Estimates, from a fitted model

For each compound: ML-estimated enthalpy of formation [eV/atom]; ML-estimated modulus of rigidity [gigapascals]
Li3Sn: -0.40 21
RbCs2SmBr6: -2.17 6.6
La2S: -1.52 30
BiS0.61Se0.39I: -0.38 12
Na9BeNb3SeS12: -1.27 14
Sb3W2: 0.03 60
SrMg(CO3)2: -2.43 40
Rb2P2PbO7: -2.34 20
H0.07Ge0.93: 0.03 38
Ga1.3Sb0.7Se0.3: -0.32 29
NI3: 0.35 5.3
CaBr2(H2O)2: -1.52 11
Y6Fe2Cu8O19: -2.28 55
HHgBr: -0.30 5.6
KLaCl4: -2.63 11
Y2NiAs2O7: -2.46 48
LiC2S2: -0.19 7.8
Na2PtS3: -0.85 19
CsBiO2: -1.44 12
YRhO3: -2.50 80
KZnN: -0.19 37
TeS: 0.00 12
Mo3N4: -0.44 160
Nb3IO7: -2.57 41
ZnAg2I2Cl2: -0.75 5.5
Mg2As11: -0.21 27
BiS0.35Se0.65I: -0.38 12
KH0.97F0.03: -0.38 11
MnTeO3: -1.54 29
Tm2Pd2O7 [No. 92]: -2.16 80
Sr2LaCu3O7: -2.12 66
Rb8V6O19: -2.40 13